Surrogate-model predictions

| Crystal | Symmetry | Case | Method | Remark | Result |
|---|---|---|---|---|---|
| rutile TiO2 | P42/mnm | substitutional Ga on the Ti site adjacent to the La-on-Ti substitution | surrogate HSE06 | shallow levels aren't counted | -1/-2 level, VBM-referenced 0.72 eV |
| monoclinic HfO2 | P21/c | Li on Hf's site next to interstitial Cr | ML-estimated HSE06 | shallow levels aren't counted | thermodynamic charge transition level (0/-1) from the valence band 3.08 eV |
| diamond cubic Si | - | N on Si's site next to interstitial Si | ML-HSE06 | shallow levels aren't counted | ε(+1/-1) above the valence band maximum 0.66 eV |
| zinc-blende SiGe | - | Sb on Si's site next to Sr on Si's site, an ordered alloy | estimated HSE06 | shallow levels aren't counted | transition level above valence band (0/-1) 0.53 eV |